Estimates for ideal, clean interfaces

crystal & method & remark & work of separation [J/m²] \\
\hline
Tm$_2$O$_2$S(01$\bar{1}$1) (P$\bar{3}$m1)/TlF$_3$(010) (Pnma) interface & ML-estimated r2SCAN+rVV10 & - & 1.3 \\
FeAl$_6$(001) (Cmcm)/RhTe(10$\bar{1}$0) (P6$_3$/mmc) interface & ML-estimated r2SCAN+rVV10 & - & 1.9 \\
Ni$_2$Si(101) (Pnma)/TiSi$_2$(010) (Cmcm) interface & ML-estimated r2SCAN+rVV10 & - & 3.9 \\
SiGe(110) (F$\bar{4}$3m)/Bi$_2$S$_3$(100) (Pnma) interface & ML-estimated r2SCAN+rVV10 & - & 1.1 \\
PdHg(101) (P4/mmm)/YCu$_5$(10$\bar{1}$0) (P6/mmm) interface & ML-estimated r2SCAN+rVV10 & - & 2.7 \\
Ti$_5$Si$_3$(10$\bar{1}$0) (P6$_3$/mcm)/LaPd$_3$(111) (Pm$\bar{3}$m) interface & ML-estimated r2SCAN+rVV10 & - & 3.1 \\
I4/mcm Hf2Si(001) on P-4m2 HgCdTe2(001) [zincblende (100)] & ML-estimated r2SCAN+rVV10 & this method failed a lab check: work of separation & 2.5 \\
I-42d CuGaSe2(110) on F-43m VFeSb(110) & ML-estimated r2SCAN+rVV10 & - & 2.1 \\
Al(110) (Fm$\bar{3}$m)/Sr$_2$Ge(001) (Pnma) interface & ML-estimated r2SCAN+rVV10 & this method failed a lab check: work of separation & 1.2 \\
Fd-3m LaRu2(110) on Fm-3m NiSi2(110) & ML-estimated r2SCAN+rVV10 & - & 3.6 \\
NbFeSb(110) (F$\bar{4}$3m)/SiO$_2$(01$\bar{1}$1) (P3$_2$21) interface & ML-estimated r2SCAN+rVV10 & - & 1.6 \\
SiO$_2$(101) (I$\bar{4}$2d)/CsO(010) (Immm) interface & ML-estimated r2SCAN+rVV10 & - & 1.2 \\